Machine-learning estimates, not calculations

Calculations on the body-centered cubic W(100)/delafossite PtCoO2(11-20) interface with surrogate r2SCAN+rVV10 yield a work of separation of 4.3 J/m².
Calculations on the 3C-Ag(100)/cubic FeSi(100) interface with surrogate r2SCAN+rVV10 (remark: this method failed a lab check: work of separation) yield a work of separation of 2.4 J/m².
Calculations on Pm-3m ScPd3(110) on P21/c Pt5Se4(001) with surrogate r2SCAN+rVV10 yield a work of separation of 2 J/m².
Calculations on the tetragonal Hf5Te4(110)/face-centered cubic Rh(100) interface with surrogate r2SCAN+rVV10 yield a work of separation of 2.9 J/m².
Calculations on Pnma Co2Si(100) on Pnma TlAgTe(001) with surrogate r2SCAN+rVV10 (remark: this method failed a lab check: work of separation) yield a work of separation of 2 J/m².
Calculations on I-42d AgInSe2(101) on Fm-3m CaTe(100) with surrogate r2SCAN+rVV10 yield a work of separation of 0.4 J/m².
With surrogate r2SCAN+rVV10, we obtain for the pyrochlore Bi2Ru2O7(110)/orthorhombic CaSO4(010) interface (remark: this method failed a lab check: work of separation) a work of separation of 0.5 J/m².
Calculations on a Cu3Au(111) coating on NbB(010) with surrogate r2SCAN+rVV10 (remark: this method has passed no lab check, and failed one on pairs that react) yield a work of separation of 3.5 J/m².